Estimated by a model fitted to DFT

alpha-GaN, Zr_Ga–O_i
functional: ML-predicted HSE06
binding energy (Zr_Ga^1+ + O_i^2- ⇌ (Zr_Ga–O_i)^1-, > 0 is attractive): 1.68 eV

GaAs in F-43m, migration of the Ta interstitial, zinc-blende, q = 0
functional: surrogate r2SCAN
migration barrier: 1.64 eV

C in Fd-3m, Zn_C–V_C
functional: surrogate HSE06
remark: shallow levels aren't counted
E(2-/3-) - E_VBM: 4.41 eV

zincblende ZnS in F-43m, F_S–Mn_Zn
functional: surrogate HSE06
binding energy (F_S^1+ + Mn_Zn^0 ⇌ (F_S–Mn_Zn)^1+, > 0 is attractive): 0.34 eV

ZrHfO4 in Pc, Ag_Zr–P_O, atomically ordered alloy
functional: ML-estimated HSE06
binding energy (Ag_Zr^3- + P_O^1- ⇌ (Ag_Zr–P_O)^4-, > 0 is attractive): 0.03 eV

h-BN in P63/mmc, N_B–F_i
functional: estimated HSE06
binding energy (neutral defects, > 0 is attractive): 3.95 eV

cuprite Cu2O, Ca_Cu–Zn_Cu
functional: surrogate HSE06
binding energy (Ca_Cu^1+ + Zn_Cu^1- ⇌ (Ca_Cu–Zn_Cu)^0, > 0 is attractive): 0.85 eV

SiGe in F-43m, migration of the vanadium interstitial, ordered zinc-blende, q = 0
functional: ML-HSE06
migration barrier: 1.36 eV

2H-WS2 in P63/mmc, Be_W–Cr_i
functional: ML-HSE06
remark: shallow levels aren't counted
E(0/1-) - E_VBM: 0.5 eV

SiC in F-43m, Mo migration by the interstitial mechanism, 3C, charge +4
functional: ML-r2SCAN
migration barrier: 3.06 eV

baddeleyite-type HfO2, Al_Hf–N_i
functional: ML-estimated HSE06
binding energy (Al_Hf^1- + N_i^1+ ⇌ (Al_Hf–N_i)^0, > 0 is attractive): 1.38 eV

β-Si3N4 in P63/m, Cd_Si–Sn_Si
functional: ML-HSE06
binding energy (Cd_Si^1- + Sn_Si^0 ⇌ (Cd_Si–Sn_Si)^1-, > 0 is attractive): 0.04 eV

monoclinic ZrO2 in P21/c, Lu_Zr–W_Zr
functional: ML-estimated HSE06
binding energy (EF at the CBM, > 0 is attractive): -0.14 eV

Si in Fd-3m, diffusion of the Cr_Si-V_Si complex, diamond-cubic, q = +1
functional: ML-r2SCAN
migration barrier: 1.53 eV

ceria (CeO2) in Fm-3m, La_Ce–C_i
functional: surrogate HSE06
remark: shallow levels aren't counted
E(3+/1+) - E_VBM: 2.49 eV

hexagonal La2O3 in P-3m1, Al on La's site next to Ta on La's site
functional: ML-predicted HSE06
remark: shallow levels aren't counted
E_CBM - E(2+/0): 0.86 eV

zircon (ZrSiO4), Hf_Zr–Te_O
functional: surrogate HSE06
binding energy (EF at the VBM, > 0 is attractive): 0.34 eV

zinc-blende GaP in F-43m, F on P's site next to O on P's site
functional: ML-predicted HSE06
remark: shallow levels aren't counted
E(0/1-) - E_VBM: 1.56 eV

Sc2O3 in Ia-3, migration of the Co interstitial, bixbyite, q = +1
functional: ML-estimated r2SCAN
migration barrier: 1.34 eV

wurtzite AlN in P63mc, C_Al–Cr_i
functional: ML-estimated HSE06
binding energy (C_Al^1+ + Cr_i^0 ⇌ (C_Al–Cr_i)^1+, > 0 is attractive): 2.5 eV

rutile GeO2, As_Ge–Ba_Ge
functional: surrogate HSE06
binding energy (neutral defects, > 0 is attractive): 3.36 eV

bixbyite In2O3, K_In–Y_In
functional: ML-predicted HSE06
binding energy (neutral defects, > 0 is attractive): 0.18 eV

α-quartz SiO2, F_i–Na_i
functional: surrogate HSE06
remark: shallow levels aren't counted
E(1+/0) - E_VBM: 0.89 eV

zinc-blende InP in F-43m, O on P's site next to Sc on In's site
functional: ML-HSE06
binding energy (O_P^1+ + Sc_In^0 ⇌ (O_P–Sc_In)^1+, > 0 is attractive): 0.41 eV

diamond-cubic Ge in Fd-3m, In on Ge's site next to Te on Ge's site
functional: surrogate HSE06
binding energy (EF at midgap, > 0 is attractive): 0.89 eV

cubic Y2O3 in Ia-3, Be_Y–Se_O
functional: ML-estimated HSE06
binding energy (Be_Y^2+ + Se_O^2+ ⇌ (Be_Y–Se_O)^4+, > 0 is attractive): 2.73 eV

ZrN in Fm-3m, diffusion of the Zn_N-V_N complex, rock-salt
functional: estimated r2SCAN
migration barrier: 3.73 eV

α-SnO, Mo_Sn–Zn_Sn
functional: ML-estimated HSE06
remark: shallow levels aren't counted
E(1+/0) - E_VBM: 0.01 eV

WSe2 in P63/mmc, migration of the Fe interstitial, bulk 2H, q = +3
functional: ML-estimated r2SCAN
migration barrier: 0.96 eV

CuAu-I ordered GaInAs2, Ba_Ga–V_Ga, atomically ordered alloy
functional: ML-HSE06
remark: shallow levels aren't counted
E(0/1-) - E_VBM: 0.44 eV

Y3Al5O12 in Ia-3d, S migration by the vacancy mechanism, garnet, on O's site, paired with a vacancy of O, charge 0
functional: ML-estimated r2SCAN
migration barrier: 3.82 eV

InGaZnO4 in P2/m, Hf on Ga's site next to Sn on Zn's site, an ordered alloy
functional: estimated HSE06
binding energy (Hf_Ga^1+ + Sn_Zn^2+ ⇌ (Hf_Ga–Sn_Zn)^3+, > 0 is attractive): -0.52 eV